KSH in P21/m was studied in ML-DFT-HSE06, where its estimated band gap equals 4.49 eV.

La2Ge2P3 in C2/m was studied in ML-r2SCAN+rVV10, where its shear modulus equals 41.1 GPa.

orthorhombic NiSi(111) on an orthorhombic Li2PdO2(001) substrate, lattice match 2 was studied in ML-r2SCAN+rVV10 (remark: this method failed a lab check), where its work of separation equals 1.53 J/m².

the GaSb0.3125As0.6875/Al0.375Ga0.625As0.9375Sb0.0625 interface, coherently strained to (001)-oriented GaAs was studied in ML-HSE06 + SOC (remark: this method failed a lab check), where its hole barrier from the first layer into the second equals 0.56 eV.